Rough figures, taken from calculations and perturbed at random

wurtzite GaN (space group P63mc), As on N's site next to S on N's site; approximate DFT-HSE06; pair binding energy ((As_N-S_N)[+2] from As_N[+1] + S_N[+1], energy cost of separating the pair) 0.09 eV
alpha-Al2O3, nearest-neighbor C_O–La_Al pair; approximate DFT-HSE06; pair binding energy (neutral pair from neutral constituents, energy cost of separating the pair) 0.34 eV
m-HfO2, nearest-neighbor Mg_Hf–H_i pair; approximate DFT-HSE06; pair binding energy ((Mg_Hf-H_i)[−3] from Mg_Hf[−2] + H_i[−1], energy cost of separating the pair) -0.17 eV
4H-SiC (space group P63mc), B on C's site next to P on C's site; approximate DFT-HSE06; (+1/0) CTL above the VBM -0.22 eV
YF3 (space group Pnma), interstitial Sn (Sn_i) diffusion, orthorhombic, net charge +4; approximate DFT-HSE06; migration energy along [0 1 0] 1.15 eV
WS2 (space group P63/mmc), interstitial Li (Li_i) diffusion, bulk 2H, singly positive; approximate DFT-r2SCAN; E_mig within the (0 0 1) plane 0.67 eV
ZnO, nearest-neighbor Ga_Zn–H_i pair; approximate DFT-HSE06; pair binding energy (neutral pair from neutral constituents, energy cost of separating the pair) -0.57 eV
rhombohedral LaAlO3, nearest-neighbor Ca_La–V_O pair; approximate DFT-HSE06; pair binding energy ((Ca_La-V_O)[0] from Ca_La[−1] + V_O[+1], energy cost of separating the pair) 0.28 eV
HfZrO4 (space group Pc), Mg on Hf's site next to Sc on Hf's site, an ordered alloy; approximate DFT-HSE06; pair binding energy (Fermi level at the conduction band minimum, energy cost of separating the pair) -0.19 eV
cubic Y2O3 (space group Ia-3), Si on Y's site next to interstitial O; approximate DFT-HSE06; pair binding energy ((Si_Y-O_i)[−1] from Si_Y[+1] + O_i[−2], energy cost of separating the pair) 1.23 eV
β-Ga2O3, nearest-neighbor S_O–Zn_Ga pair; approximate DFT-HSE06; (+1/−1) CTL above the VBM 2 eV
GaSb, nearest-neighbor Ga_Sb–Zn_Ga pair; approximate DFT-HSE06; (−1/−2) CTL above the VBM 1.55 eV
BN (space group P63/mmc), interstitial He (He_i) diffusion, hexagonal, net charge 0; approximate DFT-r2SCAN; E_mig within the (0 0 1) plane 0.01 eV
alpha-SnO (space group P4/nmm), F on O's site next to Ga on Sn's site; approximate DFT-HSE06; pair binding energy ((F_O-Ga_Sn)[0] from F_O[+1] + Ga_Sn[−1], energy cost of separating the pair) 0.42 eV
SiGe (space group F-43m), interstitial Br (Br_i) diffusion, ordered zinc-blende, singly negative; approximate DFT-r2SCAN; barrier to long-range migration in three dimensions 1.84 eV
cubic ZnS, nearest-neighbor Na_Zn–V_Zn pair; approximate DFT-HSE06 (remark: Na_Zn–v_Zn can rearrange into a lower defect); pair binding energy ((Na_Zn-V_Zn)[−3] from Na_Zn[−1] + V_Zn[−2], energy cost of separating the pair) -1.23 eV
monoclinic ZrO2 (space group P21/c), Cl on O's site next to Ga on Zr's site; approximate DFT-HSE06 (remark: the host may rearrange around Cl_O–Ga_Zr(+4)); (+4/0) CTL above the VBM 0.56 eV
WSe2 (space group P63/mmc), diffusion of Se-site N via Se vacancies, bulk 2H, singly negative; approximate DFT-HSE06; E_mig within the (0 0 1) plane 2.9 eV
molybdenite (MoS2) (space group P63/mmc), nearest-neighbor C_S–O_S pair; approximate DFT-HSE06 (remark: C_S–O_S(0) has its parts in two layers); pair binding energy (neutral pair from neutral constituents, energy cost of separating the pair) -0.15 eV
cubic diamond (C), nearest-neighbor Be_C–Mg_C pair; approximate DFT-HSE06; (−1/−2) CTL above the VBM 3.39 eV
anatase TiO2 (space group I41/amd), Al on Ti's site next to Mg on Ti's site; approximate DFT-HSE06 (remark: the host may rearrange around Al_Ti–Mg_Ti(+1); a lower state of Al_Ti–Mg_Ti(+1) may be missing; the host may rearrange around Al_Ti–Mg_Ti(0)); (+1/0) CTL above the VBM 0.83 eV
α-quartz SiO2 (space group P3221), Hf on Si's site next to S on O's site; approximate DFT-HSE06; pair binding energy ((Hf_Si-S_O)[+1] from Hf_Si[0] + S_O[+1], energy cost of separating the pair) 0.75 eV
hexagonal La2O3 (space group P-3m1), nearest-neighbor Sr_La–V_La pair; approximate DFT-HSE06; pair binding energy (Fermi level in the middle of the gap, energy cost of separating the pair) -0.26 eV
GaAs, nearest-neighbor Te_As–V_As pair; approximate DFT-HSE06 (remark: the host may rearrange around Te_As–v_As(0); Te_As–v_As can rearrange into a lower defect); (+2/0) CTL above the VBM -0.05 eV